* rhombohedral Cs1 Ge7 P15 (R3m): ML-r2SCAN+rVV10 G 39 GPa